Formula  Space group  Case  Functional  Remark  Transition level above valence band (0/-1) [eV]
Sn5Si11  P1  Al on Sn's site  ML-HSE06  further charges may be stable  0.0
ZnAlPSe  R3m  Sb dopant on a Se site  ML-HSE06  further charges may be stable  0.9
La3ZnInS7  P6_3  La on the Zn site  ML-r²SCAN with HSE06 band edges  further charges may be stable  2.6
Ca2Mg2GeSi  P4mm  Cr dopant on a Ge site  ML-DD-RSH-CAM  further charges may be stable  0.2
Ag2SnTe2Se  Cmc21  N on Se's site  ML-r²SCAN+rVV10 with HSE06 band edges  further charges may be stable  0.0
GaS  P-6m2  Br dopant on a S site  ML-r²SCAN+rVV10 with HSE06 band edges  further charges may be stable  1.8
KReO4  C2/m  Nb dopant on a Re site  ML-HSE06  further charges may be stable  3.0
CaYCuTeSe2  Cmcm  N dopant on a Se site  ML-r²SCAN+rVV10 with HSE06 band edges  further charges may be stable  0.0
ZrSe3  P2_1/m  N dopant on a Se site  ML-HSE06  further charges may be stable  0.5
Sr2Mg(BO3)2  R-3m  Mg-site vacancy  ML-DD-RSH-CAM  further charges may be stable  1.8
Ba2HfO4  I4/mmm  K dopant on a Ba site  ML-DD-RSH-CAM  further charges may be stable  1.7
melilite-type Sr2MgGe2O7  -  As dopant on an O site  ML-DD-RSH-CAM  further charges may be stable  5.1
Sr2BiScO6  P2_1/c  Mn dopant on a Sc site  ML-r²SCAN with HSE06 band edges  further charges may be stable  2.8
PbZrS3  Pbam  Bi on Pb's site  ML-r²SCAN with HSE06 band edges  further charges may be stable  1.7
AgIn2PSe2  I-4m2  Ga dopant on an In site  ML-HSE06  further charges may be stable  1.3
BaTi(BO3)2  R-3  Be on B's site  ML-HSE06  further charges may be stable  0.9
Hg3Se2Cl2  I2_13  N dopant on a Se site  ML-r²SCAN+rVV10 with HSE06 band edges  further charges may be stable  1.6
La3CuGeSe7  P6_3  Fe dopant on a Ge site  ML-r²SCAN+rVV10 with HSE06 band edges  further charges may be stable  0.5
AlSb  P6_3mc  native Sb interstitial  ML-r2SCAN  further charges may be stable  0.8
Sr4SiSe2  I-42d  Sn on Sr's site  ML-r²SCAN+rVV10 with HSE06 band edges  further charges may be stable  1.2
Y6WO12  R-3  Cr on W's site  ML-r²SCAN with HSE06 band edges  further charges may be stable  1.7
Mg3BeTe4  I-42m  Cu on Mg's site  ML-r²SCAN+rVV10 with HSE06 band edges  further charges may be stable  0.9
MgZnTe2  I-42d  Li dopant on a Mg site  ML-HSE06  further charges may be stable  0.2
LaNbO4  C2/c  F dopant on an O site  ML-r²SCAN with HSE06 band edges  further charges may be stable  4.7